ML estimates for materials that may not exist:

| Crystal | Space group | System | Theory | Result |
|---|---|---|---|---|
| Nd3Rh4Si4 | Immm | (107) surface | ML-DFT (r2SCAN) | γ_surf 1.43 J/m2 |
| LiMnV2Cr2P4O20 | P1 | - | ML-r2SCAN+U+rVV10 | estimated electronic band gap 0.58 eV |